* GaAs$_{0.1875}$Sb$_{0.8125}$/Al$_{0.125}$Ga$_{0.875}$As$_{0.5}$Sb$_{0.5}$ heterojunction, pseudomorphic on GaSb(110): ML-HSE06 with spin–orbit coupling (remark: this method failed a lab check) conduction-band offset (second layer minus the first layer) -0.21 eV
* CdIn$_{10}$Se$_{10}$S$_{6}$ [Cm]: ML-DD-r²SCANH with spin-orbit coupling estimated electronic band gap 1.78 eV
* ordered VI$_{0.5}$Br$_{2.5}$ [P1]: ML-r²SCAN+U hole effective mass m$_{h}$* 6.2 mₑ
* a-Al$_{0.62}$Ca$_{0.19}$Si$_{0.19}$O$_{1.5}$: ML-DFT-r2SCAN (remark: a learned potential made the glass) static dielectric constant 8.1
* In$_{0.125}$Ga$_{0.875}$As$_{0.9375}$P$_{0.0625}$/In$_{0.625}$Al$_{0.3125}$Ga$_{0.0625}$As heterojunction, pseudomorphic on InP(001): ML-HSE06 with spin–orbit coupling (remark: this method failed a lab check) valence-band offset (first layer minus the second layer) 0.26 eV
* HfPt3 on 6H-SiC(0001): ML-r²SCAN with HSE06 band edges (remark: this method failed a lab check) Schottky barrier to the conduction band 1.49 eV
* Hf$_{2}$CSe MAX phase, (10-10) slab: ML-DFT-PBEsol specific surface energy 1.88 J/m2
* Ti4Al4Fe3Co2SnRh2 [P-4m2]: ML-DFT-r2SCAN bulk modulus B$_{0}$ 188 GPa
* amorphous S oxynitride with 22% N: an ML model of a learned potential mass density 3.02 g/cm³
* a-Zn$_{0.79}$Zr$_{0.21}$O$_{1.21}$: ML-r²SCAN+rVV10 (remark: a learned potential made the glass) mass density 5.52 g/cm³
* Cs$_{2}$AgYCl$_{6}$ [Fm-3m]: ML-r²SCAN and r²SCAN+rVV10 ion-clamped dielectric constant 3.05
* Ca4In2WO8F4 [P-1]: ML-r²SCAN+rVV10 estimated electronic band gap 3.59 eV
* amorphous Ge15S56Te29: ML-r²SCAN+rVV10 (remark: a learned potential made the glass) E 15.6 GPa
* Zn$_{0.5625}$Cd$_{0.4375}$Se/Al$_{0.5}$Ga$_{0.5}$As$_{0.25}$Sb$_{0.75}$ heterojunction, pseudomorphic on InP(110): ML-HSE06 with spin–orbit coupling (remark: this method failed a lab check) valence-band offset (first layer minus the second layer) -1.44 eV
* Ba$_{6}$PdNi$_{2}$ [Pnnm], (100) slab: ML-DFT-r2SCAN workfunction 2.29 eV
* NbPd$_{5}$As [P2]: ML-DFT-HSE06 estimated electronic band gap 0.00 eV
* CoNiCu$_{2}$ [P-6m2], (11-21) slab: an ML model of the study of adsorption in HSE06+D4 (starting from r²SCAN's structures) adsorption energy E$_{ads}$ of OH calculated using HSE06 with the D4 dispersion correction -0.44 eV
* Tl(0001) on GeO2(100) (rutile structure): ML-r²SCAN+rVV10 with HSE06 band edges Schottky barrier to the conduction band -0.32 eV
* NdIr$_{2}$Ga$_{5}$ [Immm]: ML-DFT-r2SCAN plasma frequency ω$_{p}$ 4.74 eV
* amorphous P88W8B4 oxide: ML-r²SCAN with HSE06's shift (remark: a learned potential made the glass; this method failed a lab check) estimated Tauc bandgap E$_{g}$ 4.97 eV
* Pd(100)–1L SnO interface: ML-r²SCAN+rVV10 with HSE06 band edges (remark: this method failed a lab check) Schottky barrier to the conduction band 2.08 eV
* Ga$_{2}$AlAs$_{3}$ [I-4m2], (100) slab, from the bulk band edges: ML-DFT-HSE06 ionisation energy 5.48 eV
* Zn$_{8}$In$_{4}$AlN$_{3}$ [P-3m1]: ML-DFT-HSE06 estimated electronic band gap 0.00 eV
* Sr$_{4}$Zr$_{3}$WO$_{13}$ [Fm-3m]: ML-DFT-r2SCAN estimated electronic band gap 2.93 eV
* GaN(000-1) covered by TiGe$_{2}$: ML-DFT-r2SCAN γ$_{int}$ 1.16 J/m2
* LiCeV4O12 [C2/c]: ML-r²SCAN+U shear modulus μ 27.1 GPa
* a-Hf$_{0.68}$In$_{0.26}$Al$_{0.06}$O$_{x}$N$_{y}$ (N/(N+O) = 0.23): ML-r²SCAN with HSE06's shift (remark: a learned potential made the glass; this method failed a lab check) estimated Tauc bandgap E$_{g}$ 3.41 eV
* a-Si$_{0.67}$La$_{0.19}$Zr$_{0.14}$O$_{x}$N$_{y}$ (N/(N+O) = 0.35): ML-DFT-r2SCAN (remark: a learned potential made the glass) static dielectric constant 12.1
* amorphous Ta54Ge38C8 oxide: ML-r²SCAN+rVV10 (remark: a learned potential made the glass) mass density 5.86 g/cm³
* a-Ge$_{20}$Se$_{47}$Te$_{33}$: ML-r²SCAN+rVV10 (remark: a learned potential made the glass) E 15.9 GPa
* La$_{2}$BeAl$_{2}$O$_{7}$ [P-42$_{1}$m]: ML-DFT-r2SCAN static dielectric constant 12.0
* a-Si$_{0.53}$Ta$_{0.39}$Sc$_{0.08}$O$_{2.155}$: ML-DFT-HSE06 (remark: a learned potential made the glass) estimated band gap E$_{g}$ including band-tail states 5.09 eV